Surrogate-model predictions

formula; case; method; binding energy (positive if they attract) (I_O(+1) + N_i(+2) → I_O–N_i(+3)) [eV]
monoclinic HfO2; N at an interstitial site as a nearest neighbour of substitutional I on the O site; ML-predicted HSE06; -0.12